# Properties predicted by machine learning for possibly hypothetical materials (not simulated directly)

* monoclinic NaIrRhO₄ (sodium iridium rhodium oxide) (P2₁/c): ML-r²SCAN+U volume 11.2 Å³/atom
* orthorhombic Ca₃SrSe₄ (calcium strontium selenide) (Pmmm): ML-r2SCAN volume 27.4 Å³/atom